Q: What does ML-r2SCAN with spin–orbit coupling give for KAg2TaSe4 [Ama2, No. 40]?
A: The CB spin splitting is 21.0 meV.

Q: What does ML-r2SCAN with spin–orbit coupling give for Ba3AsBr3 [Pm-3m]?
A: The CB spin splitting is 0.0 meV.

Q: What does ML-r2SCAN with spin–orbit coupling give for Li2ZnF4 [Imma, No. 74]?
A: The CB spin splitting is 0.0 meV.

Task: estimate the ML-r2SCAN with spin–orbit coupling result for K3VTe4 [I-43m, No. 217].
Answer: CB spin splitting 0.0 meV

Q: What does ML-r2SCAN with spin–orbit coupling give for TlLiB2Cl8 [R-3]?
A: The CB spin splitting is 0.0 meV.

Q: What does ML-r2SCAN with spin–orbit coupling give for NH4Be(NH3)F3·NH3 [P212121]?
A: The CB spin splitting is 0.0 meV.

Q: What does ML-r2SCAN with spin–orbit coupling give for C18H24Sc6NiPt4 [C2, No. 5]?
A: The CB spin splitting is 1.5 meV.

Q: What does ML-r2SCAN with spin–orbit coupling give for Cs4TiSn3F12 [Pnn2, No. 34]?
A: The CB spin splitting is 3.0 meV.

Q: What does ML-r2SCAN with spin–orbit coupling give for Sb2SiS5 [P21212, No. 18]?
A: The CB spin splitting is 31.4 meV.

Task: estimate the ML-r2SCAN with spin–orbit coupling result for Ca2ZnS3 [Pnma, No. 62].
Answer: CB spin splitting 0.0 meV

Task: estimate the ML-r2SCAN with spin–orbit coupling result for Sr2PO3Np [Pnma].
Answer: CB spin splitting 0.0 meV

Task: estimate the ML-r2SCAN with spin–orbit coupling result for Rb3VS4 [I-43m, No. 217].
Answer: CB spin splitting 0.0 meV